Estimated by a model fitted to DFT

compound, functional, remark, work of separation [J/m²]
P-43m Cu3TaS4(110) on Pm-3m Sr3BiN(110), surrogate r2SCAN+rVV10, -, 1.51
Fm-3m MgO(100)/Pmn2_1 AgCd2GaS4(100) junction, surrogate r2SCAN+rVV10, -, 0.48
Pm-3m VIr3(110)/P6_3/mmc K3Sb(0001) junction, surrogate r2SCAN+rVV10, this method failed a lab check: work of separation, 1.56
P63/mmc Sr(10-11) on P-3m1 MgBr2(0001), surrogate r2SCAN+rVV10, this method failed a lab check: work of separation, 0.29
Pt(111) on an α-MoB-structured WB(112) substrate, surrogate r2SCAN+rVV10, "this method has passed no lab check, and failed one on pairs that react", 4.35
Pnma SrRuO3(010)/Im-3m Li(100) junction, surrogate r2SCAN+rVV10, -, 3.19
Pt(111) on a cuprite-structured Cu2O(111) substrate, surrogate r2SCAN+rVV10, this method failed a lab check: a work of adhesion's change between two substrates, 2.32
Cmcm Nb2B3(010)/Fm-3m Ir2P(110) junction, surrogate r2SCAN+rVV10, -, 4.58
P6_322 Ni3N(10-11)/F-43m CuI(110) junction, surrogate r2SCAN+rVV10, this method failed a lab check: work of separation, 1.8
I4/mcm RbN3(001)/Pca2_1 PtGeSe(010) junction, surrogate r2SCAN+rVV10, -, 0.59
P4/mbm Hf3Ge2(100)/Fm-3m ScN(100) junction, surrogate r2SCAN+rVV10, this method failed a lab check: work of separation, 1.99
P6_3/mmc Ti(0001)/F-43m ZnS(110) junction, surrogate r2SCAN+rVV10, this method failed a lab check: work of separation, 2.66
Fm-3m NdSe(100)/Pnma PdGe(111) junction, surrogate r2SCAN+rVV10, -, 1.83
Ca(111) on a fluorite-structured ThO2(110) substrate, surrogate r2SCAN+rVV10, this method failed a lab check: a work of adhesion's change between two substrates, 1.04
Im-3m Ta(110)/R-3m MgAl2Se4(0001) junction, surrogate r2SCAN+rVV10, this method failed a lab check: work of separation, 0.88
P4/mcc NbTe4(111)/I4_1/amd Sn(110) junction, surrogate r2SCAN+rVV10, -, 0.73